Machine-learning estimates, not calculations

Calculations on a H_i interstitial beside substitutional Ti on the Cu sublattice in cuprite Cu2O with ML-HSE06 yield a charge-conserving binding energy for Ti_Cu(+1) + H_i(0) → Ti_Cu–H_i(+1) of 0.18 eV.
With ML-HSE06, we obtain for the Al_Zn substitutional defect directly beside Ti on the Zn sublattice in wurtzite ZnO (remark: shallow levels aren't counted) a transition level above valence band (+3/+2) of 1.89 eV.
Calculations on substitutional Ge on the W site next to Mn on the W sublattice in 2H-WSe2 (P63/mmc) with surrogate HSE06 (remark: shallow levels aren't counted) yield a ε(-1/-2) above the valence band maximum of 1.37 eV.
With surrogate HSE06, we obtain for the nearest-neighbour configuration of As at a site normally held by Hf and the P_Hf substitutional defect in HfO2 (Pca21) a binding energy (positive if they attract) (As_Hf(-1) + P_Hf(-1) → As_Hf–P_Hf(-2)) of 0.74 eV.
Calculations on the 1NN complex of a single Ni atom replacing Ga with Zn at a site normally held by Ga in β-Ga2O3 with surrogate HSE06 (remark: shallow levels aren't counted) yield a transition level above valence band (+1/0) of 0.85 eV.
Calculations on a single Y atom replacing Hf and one Al atom in place of a host Hf atom on neighbouring sites in hafnon (HfSiO4) with ML-HSE06 yield a binding energy (positive if they attract) (Al_Hf(0) + Y_Hf(-1) → Al_Hf–Y_Hf(-1)) of 0.23 eV.
Calculations on a Ge atom occupying a Ga site paired with Sr replacing an In atom in crystalline InGaZnO4, with Ga and Zn ordered in rows with estimated HSE06 (remark: shallow levels aren't counted) yield a transition level for +1/0 relative to the VBM of 0.19 eV.
With surrogate HSE06, we obtain for Hf migration by the interstitial mechanism in GaP (F-43m) (zinc-blende, charge +4) a migration barrier of 2.42 eV.
Calculations on a complex of a substitutional P atom and vanadium in an interstitial position in Si-I with ML-HSE06 yield a binding energy of the complex for P(Si)• + vanadiumᵢ× + e⁻ -> (P(Si)–vanadiumᵢ)× (positive means attraction) of 0.51 eV.
With ML-r2SCAN, we obtain for Zr migration by the vacancy mechanism in ZnTe (F-43m) (zinc-blende, on Zn's site, paired with a vacancy of Zn, charge 0) a migration enthalpy of 1.46 eV.
Calculations on the As_O-Cl_i pair in bixbyite In2O3 with estimated HSE06 (remark: shallow levels aren't counted) yield an energy of the +6/+4 transition below the conduction band bottom of 1.72 eV.
Calculations on a nearest-neighbor pair of a H interstitial and C substituting for O in bromellite (BeO) with ML-predicted HSE06 (remark: shallow levels aren't counted) yield a +1/0 thermodynamic level (from VBM) of 2.32 eV.
Calculations on Ti interstitial in the +4 charge state in SnO (P4/nmm) (tetragonal) with ML-estimated HSE06 yield an energy barrier for diffusion (excluding formation) of 1.12 eV.
With ML-estimated HSE06, we obtain for a single Be atom replacing Si immediately neighbouring one F atom in place of a host O atom in α-quartz SiO2 a binding energy (positive if they attract) (Be_Si(0) + F_O(+1) → Be_Si–F_O(+1)) of 1.67 eV.
Calculations on one C atom in place of a host O atom with a single Co interstitial as its nearest neighbour in monoclinic ZrO2 (P21/c) with ML-estimated HSE06 yield a binding energy in the neutral charge state of 2.74 eV.
Calculations on Ge-site Pd with an adjacent Ge vacancy in charge state -2 in germanium with ML-estimated r2SCAN yield a migration barrier of 1.08 eV.
With surrogate r2SCAN, we obtain for I_Ti bound to a nearest-neighbour Ti vacancy in rock-salt TiC a rate-limiting migration barrier of 5.1 eV.
With ML-estimated HSE06, we obtain for Br(i) in the +1 charge state in LaAlO3 (rhombohedral) a rate-limiting migration barrier of 1.65 eV.
Calculations on a complex of substitutional S on the O sublattice and Si substituting for Y in cubic Y2O3 (Ia-3) with ML-HSE06 yield an energy gain upon S_O(+2) + Si_Y(+1) → S_O–Si_Y(+3) of 1.36 eV.
Calculations on Ti occupying one W site in the first coordination shell of Br at a site normally held by S in 2H-WS2 with surrogate HSE06 yield an energy lowering upon pairing, Br_S(+1) + Ti_W(-2) → Br_S–Ti_W(-1) of 1.26 eV.
Calculations on N on the O sublattice paired with Be at a site normally held by Hf at nearest-neighbour distance in HfZrO4 (Pc) (an ordered alloy) with surrogate HSE06 (remark: shallow levels aren't counted) yield a +3/+2 thermodynamic level (from VBM) of 2 eV.
Calculations on a C_i interstitial next to interstitial oxygen in θ-Al2O3 with surrogate HSE06 yield a binding energy (positive if they attract) (C_i(-2) + O_i(-2) → C_i–O_i(-4)) of -0.64 eV.
With ML-estimated HSE06, we obtain for a nearest-neighbor pair of a Be_i interstitial and a gallium atom occupying a silicon site in 4H-SiC (P63mc) a binding energy of the -1 complex of 0.17 eV.
Calculations on niobium migration by the interstitial mechanism in La2O3 (P-3m1) (hexagonal, charge +5) with ML-estimated r2SCAN yield an activation energy for migration of 1.75 eV.